Output of a DFT surrogate (not first-principles results).

[ML-DFT (r2SCAN)] monoclinic La35Sc3In7Ru2 (Pm): shear modulus G = 16.7 GPa
[ML-DFT (r2SCAN)] tetragonal V5CrFe4 (P4/mmm): shear modulus G = 92 GPa
[ML-DFT (r2SCAN)] tetragonal Mg2Ni3Ag4Ir3O18 (I4_1md): shear modulus G = 66 GPa
[ML-DFT (r2SCAN)] Mn8W (I4/mmm): shear modulus G = 58 GPa
[ML-r2SCAN+rVV10] monoclinic Mn2Al2BiTe5Se6 (C2/m): shear modulus G = 13.2 GPa
[ML-DFT (r2SCAN)] Er7In9O24 (R-3): shear modulus G = 64 GPa
[ML-r2SCAN+rVV10] orthorhombic BaZr2TiSnO9 (Pnma): shear modulus G = 57 GPa
[ML-r2SCAN+rVV10] trigonal Li7Ce7Pt3S16 (P-3m1): shear modulus G = 28.1 GPa
[ML-DFT (r2SCAN)] Co10PdRhW (Pmmn): shear modulus G = 88 GPa
[ML-DFT (r2SCAN)] monoclinic RbLuP2O7 (P2_1/c): shear modulus G = 24.3 GPa
[ML-DFT (r2SCAN)] rhombohedral Th2CSb (R-3m): shear modulus G = 52 GPa
[ML-DFT (r2SCAN)] YCo2As2 (I4/mmm): shear modulus G = 71 GPa